Fe₅Ga₂MgLaGe₄ [P2₁, monoclinic] was studied in ML-DFT (r2SCAN), where its stiffness matrix element C44 equals 56.3 GPa.

Within ML-r²SCAN and HSE06, Ba5Zr2O10 [C2221] is found to have an absolute value of the hydrostatic piezoelectric modulus d_h of 0.01 pC/N.

cubic V₂HfO₇ [Pa3̄, cubic] was studied in ML-DFT (r2SCAN), where its frequency of the highest polar LO mode equals 1022 1/cm.

BiGa₃Nb₂Ta₂B₄O₂₀ [P1̄, triclinic] was studied in ML-DFT (r2SCAN), where its effective hole mass for density of states calculations equals 9.5 mₑ.